Every entry in this file is a machine-learned estimate of what the listed functional would return, not a calculated or measured result. Some random noise has been added.

As for the La–Li complex (La_B–Li_i) in c-BN, the association energy (neutral defects, energy released on pairing) with estimated DFT-HSE06 comes out at 0.35 eV.
The estimated DFT-HSE06 functional places the E_bind for neutral defects (energy cost of separating the pair) for Si on O's site next to vanadium on In's site in bixbyite In2O3 (Ia-3) at about 1.7 eV.
Using estimated DFT-HSE06, we find that the pair binding energy for neutral defects (> 0 is attractive) for Te incorporated on the As sublattice complexed with the In vacancy in CuAu-type In0.5Ga0.5As (chemically ordered alloy) is 1.45 eV.
Our estimated DFT-HSE06 estimate of the complex binding energy (energy cost of separating the pair) for neutral pair from neutral constituents for V_B–N_As in zinc-blende boron monoarsenide is 2.0 eV.
System: vanadium in an interstitial position adjacent to iron in an interstitial position in quartz (SiO2) (#154); functional: estimated DFT-HSE06; binding energy (positive if they attract) (between neutral defects): 1.8 eV.
Next is an oxygen-site vacancy paired with a substitutional bromine impurity at the oxygen site in corundum (aluminium oxide), where estimated DFT-HSE06 puts the pair binding energy for neutral defects (positive = bound) at about 0.7 eV.
For Ru on Al's site next to interstitial vanadium in α-Al2O3 (R-3c), the binding energy (positive if they attract) (between neutral defects) expected from estimated DFT-HSE06 is 3.2 eV.
Property: binding energy (positive if they attract) (between neutral defects); system: As replacing O adjacent to Nb replacing In in cubic In₂O₃; estimated DFT-HSE06 value: 0.8 eV.
If estimated DFT-HSE06 is used for Br on Se's site next to interstitial Fe in 2H-WSe2 (P63/mmc), the resulting complex binding energy (positive if bound) for neutral defects is about 0.04 eV.
In the estimated DFT-HSE06 description of the nearest-neighbour pair of the V_Te defect and substitutional O on the Mo site in single-layer MoTe2, the pair binding energy (energy of the isolated neutral defects minus that of the neutral pair) is 2.6 eV.
The estimated DFT-HSE06 prediction for the binding energy (positive if they attract) (between neutral defects) of a vacancy–molybdenum defect pair (Va_O–Mo_Sn) in α-OSn is about 0.69 eV.
For Sb-site P adjacent to Ga-site Na (P_Sb–Na_Ga) in GaSb, the binding energy Eb (> 0 is attractive) for neutral defects expected from estimated DFT-HSE06 is 0.8 eV.
For reference, the estimated DFT-HSE06 pair binding energy (neutral pair from neutral constituents, energy cost of separating the pair) for a Na–B defect pair (Na_i–B_i) in α-quartz GeO2 (#152) is about 1.3 eV.
